Estimated by a model fitted to DFT

At the surrogate HSE level, an aluminum–barium defect pair (Al(Ga)–Ba(Ga)) in wurtzite gallium nitride (remark: shallow levels aren't counted) shows an E(+/0) - E_VBM of 0.61 eV.

At the ML-estimated HSE level, a lanthanum–oxygen defect pair (La(Hf)–O(i)) in ferroelectric orthorhombic hafnium oxide (remark: shallow levels aren't counted) shows an E(−/3−) - E_VBM of 2.42 eV.

At the surrogate HSE level, Ti on Si's site next to Ti on Si's site in 4H-SiC (P63mc) (remark: shallow levels aren't counted) shows an acceptor ionization energy (0/−) of 2.85 eV.

According to surrogate HSE, a lanthanum–niobium defect pair (La(Zr)–Nb(Zr)) in zircon-type ZrSiO4 (remark: shallow levels aren't counted) has an E(+/0) - E_VBM of 0.26 eV.

At the surrogate HSE level, Mo on Ga's site next to Si on Ga's site in zinc-blende GaAs (F-43m) (remark: shallow levels aren't counted) shows an E(2+/+) - E_VBM of 0.48 eV.

At the ML-estimated HSE level, an arsenic–tungsten defect pair (As(O)–W(In)) in c-indium oxide (remark: shallow levels aren't counted) shows an E(6+/4+) - E_VBM of 0.73 eV.

According to ML-estimated HSE, a phosphorus–rhenium defect pair (P(Si)–Re(Hf)) in zircon-type hafnium silicate (remark: shallow levels aren't counted) has an E(3+/2+) - E_VBM of 2.09 eV.

At the ML-predicted HSE level, an arsenic–carbon defect pair (As(N)–C(i)) in wurtzite aluminum nitride (remark: shallow levels aren't counted) shows an acceptor ionization energy (0/−) of 3.82 eV.

At the ML-HSE level, an indium–magnesium defect pair (In(Sc)–Mg(Sc)) in cubic scandium oxide (remark: shallow levels aren't counted) shows an acceptor ionization energy (0/−) of 0.75 eV.

At the ML-predicted HSE level, a tellurium–iron defect pair (Te(Si)–Fe(i)) in diamond cubic silicon (Fd-3m) (remark: shallow levels aren't counted) shows an E(+/0) - E_VBM of 0.89 eV.

At the ML-HSE level, La on Ga's site next to W on Ga's site in zinc-blende GaP (F-43m) (remark: shallow levels aren't counted) shows an E(+/0) - E_VBM of 1.47 eV.

At the ML-HSE level, a silver–tin defect pair (Ag(Ge)–Sn(Ge)) in α-germanium (remark: shallow levels aren't counted) shows an E(−/2−) - E_VBM of 0.67 eV.

At the estimated HSE level, a beryllium–vacancy defect pair (Be(Al)–V(Al)) in sapphire (alumina) (remark: shallow levels aren't counted) shows an E(2−/3−) - E_VBM of 2.18 eV.

According to ML-estimated HSE, a fluorine–scandium defect pair (F(N)–Sc(B)) in h-boron nitride (P6_3/mmc) (remark: shallow levels aren't counted) has an acceptor ionization energy (0/−) of 4.72 eV.

According to ML-predicted HSE, a tellurium–titanium defect pair (Te(Sb)–Ti(Ga)) in zinc-blende gallium antimonide (F-43m) (remark: shallow levels aren't counted) has an E(2+/0) - E_VBM of 0.57 eV.

According to estimated HSE, a phosphorus–chromium defect pair (P(O)–Cr(i)) in quartz (silica) (P3_221) (remark: shallow levels aren't counted) has an acceptor ionization energy (0/−) of 6.13 eV.

According to ML-HSE, a strontium–zirconium defect pair (Sr(Si)–Zr(Si)) in beta-silicon nitride (P6_3/m) (remark: shallow levels aren't counted) has an E(−/2−) - E_VBM of 2.2 eV.

According to ML-predicted HSE, Y on Mg's site next to interstitial Cr in MgO (Fm-3m) (remark: shallow levels aren't counted) has an E(2+/+) - E_VBM of 4.33 eV.

At the surrogate HSE level, Ge on Zr's site next to K on Zr's site in monoclinic ZrO2 (P21/c) (remark: shallow levels aren't counted) shows an E(3−/5−) - E_VBM of 4.45 eV.

At the surrogate HSE level, a fluorine–titanium defect pair (F(O)–Ti(Sn)) in rutile tin dioxide (P4_2/mnm) (remark: shallow levels aren't counted) shows an E(2+/+) - E_VBM of 0.06 eV.

At the surrogate HSE level, a germanium–hydrogen defect pair (Ge(Zn)–H(i)) in B4 zinc oxide (remark: shallow levels aren't counted) shows an E(3+/+) - E_VBM of 1.65 eV.

According to ML-estimated HSE, a selenium–chromium defect pair (Se(P)–Cr(i)) in zinc-blende indium phosphide (F-43m) (remark: shallow levels aren't counted) has an E(2+/+) - E_VBM of 0.63 eV.

According to estimated HSE, Fe on Ga's site next to Mg on Ga's site in InGaZnO4 (P2/m) (an ordered alloy) (remark: shallow levels aren't counted) has an acceptor ionization energy (0/−) of 0.83 eV.

At the surrogate HSE level, a phosphorus–vacancy defect pair (P(O)–V(O)) in HZO (Pc) (ordered alloy structure) (remark: shallow levels aren't counted) shows an E(−/3−) - E_VBM of 5.24 eV.

At the ML-predicted HSE level, a niobium–lithium defect pair (Nb(Zn)–Li(i)) in zinc-blende ZnSe (F-43m) (remark: shallow levels aren't counted) shows an E(+/0) - E_VBM of 1.86 eV.

According to ML-predicted HSE, a phosphorus–fluorine defect pair (P(Mo)–F(i)) in 2H-molybdenum disulfide (remark: shallow levels aren't counted) has an E(−/2−) - E_VBM of 0.71 eV.

According to estimated HSE, a zinc–cobalt defect pair (Zn(Y)–Co(i)) in C-type yttrium oxide (remark: shallow levels aren't counted) has an acceptor ionization energy (0/−) of 4.49 eV.

At the ML-HSE level, an aluminum–silicon defect pair (Al(La)–Si(La)) in A-lanthanum oxide (remark: shallow levels aren't counted) shows an E(2+/+) - E_VBM of 0.67 eV.

At the ML-HSE level, a nitrogen–vacancy defect pair (N(F)–V(F)) in fluorite calcium fluoride (remark: shallow levels aren't counted) shows an E(+/0) - E_VBM of 3.12 eV.

At the ML-estimated HSE level, an arsenic–vacancy defect pair (As(W)–V(Se)) in 2H-tungsten diselenide (P6_3/mmc) (remark: shallow levels aren't counted) shows an E(+/0) - E_VBM of 0 eV.

At the surrogate HSE level, a C substitutional on As neighboring a Cu substitutional on B in cubic AsB (remark: shallow levels aren't counted) shows an acceptor ionization energy (0/−) of 0.52 eV.

At the surrogate HSE level, an aluminum–niobium defect pair (Al(W)–Nb(W)) in 2H-tungsten disulfide (P6_3/mmc) (remark: shallow levels aren't counted) shows an E(2−/3−) - E_VBM of 1.01 eV.